# Properties predicted by machine learning for possibly hypothetical materials

ML-r2SCAN+rVV10 with HSE06 band edges predicts that P$\bar{3}$m1 HfSe$_2$ (0001) on a Fm$\bar{3}$m MgS (100) substrate has a valence band offset E$_v$(HfSe$_2$) − E$_v$(MgS) of 0.04 eV. ML-r2SCAN+rVV10 with HSE06 band edges predicts that C2/m In$_2$Ge$_2$O$_7$ (110) on a Fm$\bar{3}$m BaF$_2$ (111) substrate, coincidence cell 2 has a valence band offset E$_v$(In$_2$Ge$_2$O$_7$) − E$_v$(BaF$_2$) of 1.67 eV. ML-r2SCAN+rVV10 with HSE06 band edges gives R$\bar{3}$m KPrTe$_2$ (0001) on an Imma Ca$_3$GeO (110) substrate (remark: 4f levels left out) a valence band offset E$_v$(KPrTe$_2$) − E$_v$(Ca$_3$GeO) of -1.85 eV. ML-r2SCAN+rVV10 with HSE06 band edges predicts that P4/nmm PrOCl(001) on Pm-3m SrZrO3(100) (remark: 4f levels left out) has a valence band offset E$_v$(PrOCl) − E$_v$(SrZrO$_3$) of -2.31 eV.